Rough figures, taken from calculations and perturbed at random.

We consider the F-Mn pair (F$_\text{N}$–Mn$_\text{Ga}$) in wurtzite GaN (P6$_{3}$mc), for which the approximate r²SCAN E$_{bind}$ ((F$_\text{N}$-Mn$_\text{Ga}$)′ from F$_\text{N}^{×}$ + Mn$_\text{Ga}$′, positive means attraction) is about 0.46 eV.
[approximate r²SCAN] The free energy of grain boundary segregation for Ru alloyed with Re (T = 800 K) is about -0.06 eV.
We report the approximate HSE06 + SOC conduction band offset (second layer relative to the first layer) for the MgS$_{0.375}$Se$_{0.625}$/ZnSe$_{0.1875}$Te$_{0.8125}$ interface on InP(110) as 0.44 eV.
With the approximate HSE functional, the E$_{bind}$ (Fermi level at the host's own trapped hole's level, positive means attraction) for the N-Y pair (N$_\text{O}$–Y$_\text{Ge}$) in α-quartz GeO$_{2}$ (remark: N_O–Y_Ge(+3) can rearrange into a lower defect; N_O–Y_Ge(+3) may not be converged; N_O–Y_Ge can rearrange into a lower defect; a lower state of N_O–Y_Ge(+3) may be missing; the host may rearrange around N_O(+2); Y_Ge can rearrange into a lower defect; the host may rearrange around Y_Ge(+2); a lower state of Y_Ge(+2) may be missing) works out to about 2.18 eV.
The table lists the approximate r²SCAN migration energy along [0 0 1] for Ti hopping between interstitial positions in zircon-type ZrSiO$_{4}$ (I4$_{1}$/amd, q=+2, unpaired electrons: 2) as about 0.77 eV.
[approximate r²SCAN] The E$_{seg}$ (relative to bulk Si$_{0.5}$Ge$_{0.5}$) for substitutional S on Ge or Si sites at the Si$_{0.5}$Ge$_{0.5}$/Si(001) interface (sheet concentration of 0.84×10¹⁴ atoms/cm²) (remark: the alloy is an ordered stand-in) is -0.1 eV.
